ML-r²SCAN+rVV10 with HSE06 band edges predicts that TiAl(101) deposited on fluorite-structured SrF₂(110) has a Φ_Bn of 2.55 eV. ML-r²SCAN+rVV10 with HSE06 band edges gives Sn(100) deposited on B-type pentoxide-structured Ta₂O₅(110) a Φ_Bn of 1.68 eV. ML-r²SCAN+rVV10 with HSE06 band edges gives Ni(111) on Mg-ended KMgF3(001) (cubic perovskite structure) a Φ_Bn of 4.71 eV. ML-r²SCAN+rVV10 with HSE06 band edges gives CuPd(110) deposited on γ-LiAlO2-structured LiAlO₂(100) a Φ_Bn of 2.71 eV. ML-r²SCAN+rVV10 with HSE06 band edges gives Pb(001) deposited on bismite-structured Bi₂O₃(010) a Φ_Bn of 1.12 eV. ML-r²SCAN+rVV10 with HSE06 band edges gives Os(0001) deposited on spinel-structured MgAl₂O₄(001) a Φ_Bn of 3.67 eV. ML-r²SCAN+rVV10 with HSE06 band edges predicts that Ni(111) deposited on rock salt-structured KCl(110) has a Φ_Bn of 2.52 eV. ML-r²SCAN+rVV10 with HSE06 band edges predicts that Au(111) on Sr-ended SrHfO3(010) (orthorhombic perovskite structure) has a Φ_Bn of 3.70 eV. ML-r²SCAN+rVV10 with HSE06 band edges predicts that V(110) deposited on rutile-structured ZnF₂(100) has a Φ_Bn of 1.25 eV. ML-r²SCAN+rVV10 with HSE06 band edges gives In(101) deposited on Ti-terminated orthorhombic perovskite-structured CaTiO₃(010) a Φ_Bn of 0.26 eV. ML-r²SCAN+rVV10 with HSE06 band edges predicts that Sb(0001) on CaWO4(001) (scheelite structure) has a Φ_Bn of 1.40 eV. ML-r²SCAN+rVV10 with HSE06 band edges gives Mg(0001) deposited on olivine-structured BeAl₂O₄(100) a Φ_Bn of 3.92 eV. ML-r²SCAN+rVV10 with HSE06 band edges predicts that RuAl(110) on Sr-ended SrSnO3(010) (orthorhombic perovskite structure) has a Φ_Bn of 0.20 eV. ML-r²SCAN+rVV10 with HSE06 band edges gives Ir(001) deposited on antifluorite-structured Na₂O(111) a Φ_Bn of 2.59 eV. ML-r²SCAN+rVV10 with HSE06 band edges gives Co(0001) deposited on trigonal boria-structured B₂O₃(011̄1) a Φ_Bn of 3.38 eV. ML-r²SCAN+rVV10 with HSE06 band edges predicts that Pd(111) deposited on rock salt-structured NaF(110) has a Φ_Bn of 4.27 eV.